Compound; Functional; Remark; Result
GaSb/AlAs0.5625Sb0.4375 heterojunction grown on GaSb(001); ML-HSE06 + spin-orbit coupling; this method failed a lab check; band offset CBM(AlAs0.5625Sb0.4375) − CBM(GaSb) 0.06 eV
Al0.3125Ga0.6875As0.9375P0.0625/InAs heterojunction grown on InP(001); ML-HSE06 + spin-orbit coupling; this method failed a lab check; band offset CBM(InAs) − CBM(Al0.3125Ga0.6875As0.9375P0.0625) -0.68 eV
In0.0625Ga0.9375Sb/In0.625Al0.0625Ga0.3125As heterojunction grown on InAs(110); ML-HSE06 + spin-orbit coupling; this method failed a lab check; band offset CBM(In0.625Al0.0625Ga0.3125As) − CBM(In0.0625Ga0.9375Sb) -0.92 eV
In0.375Ga0.625As/In0.8125Al0.1875P on GaAs(001); ML-HSE06 + spin-orbit coupling; this method failed a lab check; band offset CBM(In0.8125Al0.1875P) − CBM(In0.375Ga0.625As) 0.45 eV
Al0.875Ga0.125As/In0.3125Al0.6875As0.875P0.125 heterojunction grown on In0.25Ga0.75As(001); ML-HSE06 + spin-orbit coupling; this method failed a lab check; band offset CBM(In0.3125Al0.6875As0.875P0.125) − CBM(Al0.875Ga0.125As) 0.15 eV
In0.8125Ga0.1875As0.6875P0.3125/GaSb heterojunction grown on InAs0.4375P0.5625(001); ML-HSE06 + spin-orbit coupling; this method failed a lab check; band offset CBM(GaSb) − CBM(In0.8125Ga0.1875As0.6875P0.3125) 0.85 eV
GaAs0.1875Sb0.8125/InAs0.3125P0.6875 heterojunction grown on GaSb(001); ML-HSE06 + spin-orbit coupling; this method failed a lab check; band offset CBM(InAs0.3125P0.6875) − CBM(GaAs0.1875Sb0.8125) -0.32 eV
Si0.96875Ge0.03125/Si0.875Sn0.125 heterojunction grown on Si0.21875Ge0.78125(001); ML-HSE06 + spin-orbit coupling; this method failed a lab check; band offset CBM(Si0.875Sn0.125) − CBM(Si0.96875Ge0.03125) 0.27 eV
In0.5625Al0.4375As/In0.75Al0.25Sb heterojunction grown on In0.625Al0.375As(001); ML-HSE06 + spin-orbit coupling; this method failed a lab check; band offset CBM(In0.75Al0.25Sb) − CBM(In0.5625Al0.4375As) 0.29 eV
AlAs0.375P0.625/In0.625Al0.375P on In0.25Al0.75As(001); ML-HSE06 + spin-orbit coupling; this method failed a lab check; band offset CBM(In0.625Al0.375P) − CBM(AlAs0.375P0.625) 0.47 eV
ZnS0.375Te0.625/Zn0.6875Mg0.3125Se on GaSb(001); ML-HSE06 + spin-orbit coupling; this method failed a lab check; band offset CBM(Zn0.6875Mg0.3125Se) − CBM(ZnS0.375Te0.625) -0.15 eV
In0.25Al0.3125Ga0.4375N/In0.125Ga0.875N heterojunction grown on Al0.375Ga0.625N(10−10); ML-HSE06 + spin-orbit coupling; this method failed a lab check; band offset CBM(In0.125Ga0.875N) − CBM(In0.25Al0.3125Ga0.4375N) -0.02 eV
In0.4375Ga0.5625As/In0.1875Al0.0625Ga0.75As heterojunction grown on GaAs(001); ML-HSE06 + spin-orbit coupling; this method failed a lab check; band offset CBM(In0.1875Al0.0625Ga0.75As) − CBM(In0.4375Ga0.5625As) 0.21 eV
In0.25Ga0.75P0.9375Sb0.0625/Hg0.125Zn0.875S heterojunction grown on ZnS(001); ML-HSE06 + spin-orbit coupling; this method failed a lab check; band offset CBM(Hg0.125Zn0.875S) − CBM(In0.25Ga0.75P0.9375Sb0.0625) -0.10 eV
AlP/GaAs0.125P0.875 heterojunction grown on GaAs(001); ML-HSE06 + spin-orbit coupling; this method failed a lab check; band offset CBM(GaAs0.125P0.875) − CBM(AlP) 0.40 eV
In0.0625Ga0.9375As/In0.5625Al0.1875Ga0.25As heterojunction grown on In0.75Al0.25As0.1875P0.8125(001); ML-HSE06 + spin-orbit coupling; this method failed a lab check; band offset CBM(In0.5625Al0.1875Ga0.25As) − CBM(In0.0625Ga0.9375As) -0.04 eV
In0.25Ga0.75As0.0625Sb0.9375/In0.875Al0.125As heterojunction grown on GaSb(001); ML-HSE06 + spin-orbit coupling; this method failed a lab check; band offset CBM(In0.875Al0.125As) − CBM(In0.25Ga0.75As0.0625Sb0.9375) -0.56 eV
InP/Al0.8125Ga0.1875As heterojunction grown on InP(001); ML-HSE06 + spin-orbit coupling; this method failed a lab check; band offset CBM(Al0.8125Ga0.1875As) − CBM(InP) 0.38 eV
GaAs0.25Sb0.75/In0.875Al0.125As on InAs0.375P0.625(001); ML-HSE06 + spin-orbit coupling; this method failed a lab check; band offset CBM(In0.875Al0.125As) − CBM(GaAs0.25Sb0.75) -0.56 eV
Al0.9375Ga0.0625As0.5625P0.4375/Hg0.5Zn0.5S0.75Se0.25 heterojunction grown on GaAs(110); ML-HSE06 + spin-orbit coupling; this method failed a lab check; band offset CBM(Hg0.5Zn0.5S0.75Se0.25) − CBM(Al0.9375Ga0.0625As0.5625P0.4375) -0.94 eV
Al0.6875Ga0.3125As0.5Sb0.5/In0.125Al0.5625Ga0.3125As0.375Sb0.625 heterojunction grown on GaAs0.625Sb0.375(001); ML-HSE06 + spin-orbit coupling; this method failed a lab check; band offset CBM(In0.125Al0.5625Ga0.3125As0.375Sb0.625) − CBM(Al0.6875Ga0.3125As0.5Sb0.5) 0.00 eV
AlAs/Si0.8125Ge0.0625Sn0.125 on Ge0.9Sn0.1(001); ML-HSE06 + spin-orbit coupling; this method failed a lab check; band offset CBM(Si0.8125Ge0.0625Sn0.125) − CBM(AlAs) -0.42 eV
In0.625Ga0.375As0.75P0.25/Hg0.625Cd0.3125Mg0.0625S heterojunction grown on GaAs(001); ML-HSE06 + spin-orbit coupling; this method failed a lab check; band offset CBM(Hg0.625Cd0.3125Mg0.0625S) − CBM(In0.625Ga0.375As0.75P0.25) -0.70 eV
In0.125Al0.5625Ga0.3125As0.9375P0.0625/AlP heterojunction grown on InP(001); ML-HSE06 + spin-orbit coupling; this method failed a lab check; band offset CBM(AlP) − CBM(In0.125Al0.5625Ga0.3125As0.9375P0.0625) -0.45 eV